# Properties predicted by machine learning for known or invented materials

Crystal; Symmetry; Method; Electronic part of the relative permittivity (εel)
RbY5Ti2O12; P2/m; ML-DFT-r2SCAN; 3.98
Cu₂MoO₅; Pna2₁, #33; ML-r²SCAN+U; 4.82
La6Co5O15; R32; ML-DFT-HSE06; 5.68
SrWN₃; P1, #1; ML-DFT-HSE06; 6.67